These calculated values have been blurred a little, so none is exact

{"compound": "LaAlO3", "system": "N on O moving with a neighbouring V_O, q = +1, rhombohedral", "method": "approximate r2SCAN", "energy barrier for diffusion (excluding formation) (in all three dimensions) [eV]": 1.21}